Machine-learning estimates, not calculations

Crystal	Space group	Case	Theory	Result
quartz (SiO2)	P3221	extra Be atom between lattice sites and a single K interstitial on neighbouring sites	ML-HSE06	pair binding energy for a Fermi level at mid-gap -1.13 eV
zinc-blende AlAs	-	+1 state of the P interstitial	ML-predicted r2SCAN	migration enthalpy 0.72 eV
WSe2	P63/mmc	sulfur migration by the interstitial mechanism, bulk 2H, charge -2	ML-r2SCAN	long-range migration barrier 1.44 eV
diamond cubic Si	Fd-3m	Ni on Si's site next to Zn on Si's site	surrogate HSE06	binding energy associated with Ni_Si(0) + Zn_Si(0) → Ni_Si–Zn_Si(0) 1.87 eV
AlN	P63mc	arsenic hopping via vacancies, wurtzite, on N's site, paired with a vacancy of N, charge +3	estimated r2SCAN	long-range migration barrier 3.55 eV
diamond-cubic Ge	Fd-3m	N substituting for Ge paired with a Zn atom occupying a Ge site	ML-HSE06	binding energy in the neutral charge state 1.72 eV
Cu2O	-	As_i in charge state +5, cuprite	ML-estimated r2SCAN	activation energy for migration 1.16 eV
HfZrO4	Pc	H at an interstitial site immediately neighbouring O substituting for Hf, an ordered alloy	estimated HSE06	complex binding energy, O_Hf(+2) + H_i(+1) → O_Hf–H_i(+3) 0.69 eV